Estimates for ideal, clean interfaces

- P6/mmm YCu5(0001) on P63/mmc AuSn(10-10): surrogate r2SCAN+rVV10 work of separation (WoS) 2.33 J m⁻²
- R-3m RbSmO2(0001)/F-43m BeSe(111)A: surrogate r2SCAN+rVV10 work of separation (WoS) 0.45 J m⁻²
- I4/mmm Mn2Au(103) on Pm-3m ZrRu(110): surrogate r2SCAN+rVV10 work of separation (WoS) 3.43 J m⁻²
- Fm-3m Cu(100)/R-3m TlSbTe2(11-20): surrogate r2SCAN+rVV10 (remark: this method failed a lab check: work of separation) work of separation (WoS) 1.34 J m⁻²
- Pm-3n Mo3Ge(110)/R-3c Ni3C(01-12): surrogate r2SCAN+rVV10 work of separation (WoS) 5.21 J m⁻²
- I-4 ZnGa2Te4(100)/I-42d CdSnAs2(100): surrogate r2SCAN+rVV10 work of separation (WoS) 1.14 J m⁻²
- Im-3m Li(110)/Cmc2_1 Mg2PN3(100): surrogate r2SCAN+rVV10 (remark: this method failed a lab check: work of separation) work of separation (WoS) 1.21 J m⁻²
- Os(0001)/C(0001) (graphite structure) stack: surrogate r2SCAN+rVV10 (remark: this method failed its lab check) interfacial cleavage energy 0.59 J m⁻²
- Pm-3m SrMg(111)/Fd-3m Si(111): surrogate r2SCAN+rVV10 (remark: this method failed a lab check: work of separation) work of separation (WoS) 2.47 J m⁻²
- P-3m1 NiTe2(0001)/Fd-3m ScNi2(100): surrogate r2SCAN+rVV10 work of separation (WoS) 2.64 J m⁻²
- P4/mmm PdHg(101)/R-3m Sr2NBr(10-11): surrogate r2SCAN+rVV10 (remark: this method failed a lab check: work of separation) work of separation (WoS) 0.74 J m⁻²
- P6_3/mmc MnBi(10-10)/Pm-3m Sc3InN(110): surrogate r2SCAN+rVV10 work of separation (WoS) 1.95 J m⁻²
- Pnma Cr3C2(001) on P6/mmm MgB2(10-10): surrogate r2SCAN+rVV10 work of separation (WoS) 5.12 J m⁻²
- NiAl(110)/Ca-terminated CaSnO3(010) (orthorhombic perovskite structure) stack: surrogate r2SCAN+rVV10 (remark: this method failed a lab check: a work of adhesion's change between two substrates) interfacial cleavage energy 1.1 J m⁻²
- Fm-3m SrO(100)/P-3m1 CaMg2As2(0001): surrogate r2SCAN+rVV10 work of separation (WoS) 1.11 J m⁻²
- P4_132 Ta3Al2C(110)/I4/m Nb5Se4(110): surrogate r2SCAN+rVV10 work of separation (WoS) 2.07 J m⁻²